Values estimated by a neural network for real and hypothetical materials

Within ML-HSE06, the (001) face of WCuO₄ (P1̄) (from the bulk band edges) is found to have an E_vac − E_CBM of 5.35 eV.
Within ML-HSE06, the (010) face of Ta₂O₅ (Fdd2) (from the bulk band edges) is found to have an E_vac − E_CBM of 4.41 eV.
The (131) face of AmAl₂Se₄ (Cccm) (from the bulk band edges) was studied in ML-HSE06, where its E_vac − E_CBM equals 3.18 eV.
Within ML-HSE06, the (112̄3) face of Sb₂O₁₁S₂ (R32) (from the bulk band edges) is found to have an E_vac − E_CBM of 6.25 eV.
The (010) face of LaRbF₄ (Pnma) (from the bulk band edges) was studied in ML-r²SCAN, where its E_vac − E_CBM equals 0.29 eV.
The (101) face of Sn₂CdZnAs₄ (I4̄) (from the bulk band edges) was studied in ML-HSE06, where its E_vac − E_CBM equals 4.59 eV.
The (0001) surface of GaTiSbO6 (P-31c) (from the bulk band edges) was studied in ML-HSE06, where its E_vac − E_CBM equals 5.52 eV.
The (210) face of GdSb₃O₉ (P2₁/m) (from the bulk band edges) was studied in ML-HSE06, where its E_vac − E_CBM equals 4.96 eV.
The (101) surface of MgZnSe2 (I-42d) (from the bulk band edges) was studied in ML-r2SCAN+rVV10, where its E_vac − E_CBM equals 3.87 eV.
Within ML-HSE06, the (213̄1) face of VGaIn₂O₆ (R3) (from the bulk band edges) is found to have an E_vac − E_CBM of 3.94 eV.
The (011) face of RbYSeO₃Cl₂ (P1̄) (from the bulk band edges) was studied in ML-HSE06, where its E_vac − E_CBM equals 2.12 eV.
Within ML-HSE06, the (101) face of CaF₂ (P4₂/mnm) (from the bulk band edges) is found to have an E_vac − E_CBM of 0.51 eV.
Within ML-HSE06, the (111) face of V₂BaO₆ (Pnma) (from the bulk band edges) is found to have an E_vac − E_CBM of 3.65 eV.
The (100) face of fresnoite-type VBa₂Si₂O₈ (from the bulk band edges) was studied in ML-r2SCAN+U, where its E_vac − E_CBM equals 2.75 eV.
The (100) face of Ti₂CaO₅ (Cmcm) (from the bulk band edges) was studied in ML-r²SCAN, where its E_vac − E_CBM equals 3.19 eV.
The (0001) surface of SrMn2Sb2 (P-3m1) (from the bulk band edges) was studied in ML-HSE06, where its E_vac − E_CBM equals 3.30 eV.
Within ML-r2SCAN+rVV10, the (010) face of Ga₂AlAs₃ (Cc) (from the bulk band edges) is found to have an E_vac − E_CBM of 3.85 eV.
The (101̄4) face of Ca₂Ba₃O₅ (R3̄m) (from the bulk band edges) was studied in ML-HSE06, where its E_vac − E_CBM equals 0.33 eV.
Within ML-r²SCAN, the (010) face of NbRbB₂O₆ (Pmn2₁) (from the bulk band edges) is found to have an E_vac − E_CBM of 2.40 eV.
Within ML-HSE06, the (102) face of Y₂GdO₄Br (P4/mmm) (from the bulk band edges) is found to have an E_vac − E_CBM of 1.01 eV.
Within ML-HSE06, the (10-11) surface of NdAu3F12 (R-3c) (from the bulk band edges) (remark: 4f levels left out) is found to have an E_vac − E_CBM of 6.09 eV.
The (10-10) surface of Tl3CrF6 (P63) (from the bulk band edges) was studied in ML-r2SCAN+U, where its E_vac − E_CBM equals 2.46 eV.
The (100) face of Si₂Se₃S (P1̄) (from the bulk band edges) was studied in ML-r2SCAN+rVV10, where its E_vac − E_CBM equals 3.73 eV.
Within ML-r²SCAN, the (001) face of Ga₂CaO₄ (C2) (from the bulk band edges) is found to have an E_vac − E_CBM of 3.08 eV.
The (100) surface of CaZnO2 (Pna21) (from the bulk band edges) was studied in ML-HSE06, where its E_vac − E_CBM equals 1.62 eV.
The (100) face of Ta₂Pd₂O₇ (C2/c) (from the bulk band edges) was studied in ML-r²SCAN, where its E_vac − E_CBM equals 4.88 eV.
Within ML-HSE06, the (21̄1̄2) face of GaTlSiO₄ (P31c) (from the bulk band edges) is found to have an E_vac − E_CBM of 2.41 eV.
The (110) surface of Gd3YO6 (Cmc21) (from the bulk band edges) was studied in ML-r²SCAN, where its E_vac − E_CBM equals 0.86 eV.
Within ML-HSE06, the (116) face of Zn₂BaO₃ (I4₁/amd) (from the bulk band edges) is found to have an E_vac − E_CBM of 1.67 eV.
The (001) face of NpRb₃Cl₃O₂F (I4̄m2) (from the bulk band edges) was studied in ML-HSE06, where its E_vac − E_CBM equals 1.95 eV.
Within ML-HSE06, the (010) face of Mg₂Li₂SO₆ (C2/m) (from the bulk band edges) is found to have an E_vac − E_CBM of 0.31 eV.
The (001) face of LaCl₃ (Cmcm) (from the bulk band edges) was studied in ML-HSE06, where its E_vac − E_CBM equals 3.48 eV.